Surrogate-model predictions

ML-predicted r2SCAN+rVV10 gives NdTe(100) (Fm-3m) on a BaS(100) (Fm-3m) substrate (remark: this method failed a lab check: work of separation) a work of separation of 0.89 J/m². ML-predicted r2SCAN+rVV10 predicts that Ru(0001) on TiAl-ended Ti3AlC(111) (antiperovskite structure) (remark: this method has passed no lab check, and failed one on pairs that react) has a work of separation of 5.37 J/m². ML-predicted r2SCAN+rVV10 gives PrCd(100) (Pm-3m) on a FeNi<sub>3</sub>(110) (Pm-3m) substrate a work of separation of 3.7 J/m². ML-predicted r2SCAN+rVV10 predicts that Pm-3m TiTc(110) on P4/mbm Nb3B2(100) has a work of separation of 4.92 J/m². ML-predicted r2SCAN+rVV10 gives RuAl<sub>2</sub>(111) (Fddd) on a ZrGeO<sub>4</sub>(103) (I4<sub>1</sub>/a) substrate a work of separation of 3.26 J/m². ML-predicted r2SCAN+rVV10 gives P63/mcm Ti5Si3(10-11) on Fm-3m ZrB12(110) a work of separation of 4.7 J/m². ML-predicted r2SCAN+rVV10 gives P63/mmc Zr(10-11) on Pnma CuSbS2(001) (remark: this method failed a lab check: work of separation) a work of separation of 3.86 J/m². ML-predicted r2SCAN+rVV10 gives P42/mnm CrO2(110) on I4/m Ga2Te5(100) (remark: this method failed a lab check: work of separation) a work of separation of 0.54 J/m². ML-predicted r2SCAN+rVV10 predicts that CsPbBr<sub>3</sub>(100) (Pm-3m) on a TiS<sub>2</sub>(0001) (P-3m1) substrate has a work of separation of 0.35 J/m². ML-predicted r2SCAN+rVV10 predicts that Na(111) (Im-3m) on a K<sub>2</sub>PtS<sub>2</sub>(001) (Immm) substrate (remark: this method failed a lab check: work of separation) has a work of separation of 0.5 J/m². ML-predicted r2SCAN+rVV10 predicts that Fd-3m HfW2(100) on Pna21 CdP2(100) (remark: this method failed a lab check: work of separation) has a work of separation of 3.32 J/m². ML-predicted r2SCAN+rVV10 gives MgO<sub>2</sub>H<sub>2</sub>(0001) (P-3m1) on a ScCl<sub>3</sub>(0001) (R-3) substrate a work of separation of 0.2 J/m². ML-predicted r2SCAN+rVV10 gives P-31m Ta2N(10-10) on Fdd2 PdF4(100) (remark: this method failed a lab check: work of separation) a work of separation of 6.33 J/m². ML-predicted r2SCAN+rVV10 gives the RuAl(110)/PdSi(011) (MnP structure) interface (remark: this method has passed no lab check, and failed one on pairs that react) a work of separation of 3.12 J/m². ML-predicted r2SCAN+rVV10 predicts that Ni<sub>3</sub>Ge(100) (Pm-3m) on an InP(110) (F-43m) substrate (remark: this method failed a lab check: work of separation) has a work of separation of 3.55 J/m². ML-predicted r2SCAN+rVV10 gives Na<sub>3</sub>AgO<sub>2</sub>(001) (Ibam) on a ZnO(11-20) (P6<sub>3</sub>mc) substrate a work of separation of 1.33 J/m². ML-predicted r2SCAN+rVV10 predicts that Dy(10-11) (P6<sub>3</sub>/mmc) on a Na(110) (Im-3m) substrate has a work of separation of 0.95 J/m². ML-predicted r2SCAN+rVV10 gives NiS(11-20) (R3m) on a Pd<sub>4</sub>Se(100) (P-42<sub>1</sub>c) substrate a work of separation of 2.18 J/m². ML-predicted r2SCAN+rVV10 predicts that Ge<sub>4</sub>As<sub>2</sub>Te<sub>7</sub>(0001) (R-3m) on a BaTiF<sub>6</sub>(10-10) (R-3m) substrate has a work of separation of 0.17 J/m². ML-predicted r2SCAN+rVV10 gives Pm-3m AuZn(110) on I4/mcm Zr2Si(211) a work of separation of 3.11 J/m². ML-predicted r2SCAN+rVV10 gives P42/mnm MoO2(100) on I4/mmm Sr3Ti2O7(001) (remark: this method failed a lab check: work of separation) a work of separation of 0.91 J/m². ML-predicted r2SCAN+rVV10 gives ZnCl<sub>2</sub>(110) (Pna2<sub>1</sub>) on a Mg<sub>2</sub>SiO<sub>4</sub>(100) (Pnma) substrate a work of separation of 0.82 J/m². ML-predicted r2SCAN+rVV10 predicts that BaMg<sub>2</sub>Sb<sub>2</sub>(10-11) (P-3m1) on a SrCaSi(100) (Pnma) substrate has a work of separation of 0.97 J/m². ML-predicted r2SCAN+rVV10 predicts that HfTe<sub>2</sub>(0001) (P-3m1) on a Ba<sub>2</sub>TiO<sub>4</sub>(10-1) (P2<sub>1</sub>/c) substrate (remark: this method failed a lab check: work of separation) has a work of separation of 0.46 J/m².